Machine-learning estimates, not calculations

Formula; Method; Remark; Result
Ba(110)/TaSi₂(101̄1) interface; ML-r2SCAN+rVV10; this method has passed no lab check, and failed one on pairs that react; work of separation (WoS) 1.99 J/m^2
CaF2-type NiSi₂(111)/hexagonal Be(0001); ML-r2SCAN+rVV10; -; work of interfacial separation 2.17 J/m^2
fcc Cu(100)/orthorhombic CoAsS(010); ML-r2SCAN+rVV10; this method failed a lab check: work of separation; work of interfacial separation 1.9 J/m^2
orthorhombic Ni₂Si(101)/face-centered cubic Pd(110); ML-r2SCAN+rVV10; -; work of interfacial separation 4.17 J/m^2
Rh(111)/LaInO₃(100) interface; ML-r2SCAN+rVV10; this method failed a lab check: a work of adhesion's change between two substrates; work of separation (WoS) 1.87 J/m^2
trigonal Ni₂In₃(011̄1)/cubic MgPd(110); ML-r2SCAN+rVV10; -; work of interfacial separation 2.01 J/m^2
trigonal Ta₂C(0001)/CsCl-type ErMg(111); ML-r2SCAN+rVV10; -; work of interfacial separation 3.36 J/m^2
cubic perovskite RbCaF₃(100)/hexagonal BeO(101̄0); ML-r2SCAN+rVV10; -; work of interfacial separation 1.29 J/m^2
tetragonal CoSn₂(110)/hexagonal Ti(101̄1); ML-r2SCAN+rVV10; -; work of interfacial separation 3.42 J/m^2
body-centered cubic Ta(111)/hexagonal Hf₅Si₃(0001); ML-r2SCAN+rVV10; -; work of interfacial separation 5.14 J/m^2
tetragonal Mo₂N(101)/D019 Ti₃Al(0001); ML-r2SCAN+rVV10; -; work of interfacial separation 4.46 J/m^2
P42/mnm IrO2(100) on F-43m ZrCoBi(110); ML-r2SCAN+rVV10; this method failed a lab check: work of separation; work of interfacial separation 4.02 J/m^2
half-Heusler YPtSb(110)/tetragonal AgInS₂(110); ML-r2SCAN+rVV10; -; work of interfacial separation 1.4 J/m^2
Al(111)/diamond-type C(110) interface; ML-r2SCAN+rVV10; this method failed its lab check; work of separation (WoS) 3.53 J/m^2
body-centered cubic Ta(110)/tetragonal Bi₂O₂Te(101); ML-r2SCAN+rVV10; this method failed a lab check: work of separation; work of interfacial separation 3.43 J/m^2
tetragonal MoO₂(100)/monoclinic Pb₂O₃(100); ML-r2SCAN+rVV10; this method failed a lab check: work of separation; work of interfacial separation 0.41 J/m^2
face-centered cubic Pt(111)/face-centered cubic Th(111); ML-r2SCAN+rVV10; -; work of interfacial separation 5.01 J/m^2
Ama2 Sr2GeSe4(010) on Fd-3m Gd2Sn2O7(110); ML-r2SCAN+rVV10; -; work of interfacial separation 0.83 J/m^2
trigonal V₆C₅(0001)/trigonal Ti₆O(0001); ML-r2SCAN+rVV10; -; work of interfacial separation 6.54 J/m^2
Fm-3m VN(100) on Cc Cu2GeS3(010); ML-r2SCAN+rVV10; this method failed a lab check: work of separation; work of interfacial separation 1.04 J/m^2
orthorhombic Nb₃B₄(001)/pyrite-type PdSb₂(110); ML-r2SCAN+rVV10; -; work of interfacial separation 3.34 J/m^2
cubic VH₂(110)/orthorhombic ThS₂(100); ML-r2SCAN+rVV10; this method failed a lab check: work of separation; work of interfacial separation 1.2 J/m^2
trigonal Sb₂Te(0001)/cubic MgAu(100); ML-r2SCAN+rVV10; -; work of interfacial separation 1.16 J/m^2
hexagonal NbSe₂(0001)/cubic antiperovskite Na₃OCl(100); ML-r2SCAN+rVV10; this method failed a lab check: work of separation; work of interfacial separation 0.57 J/m^2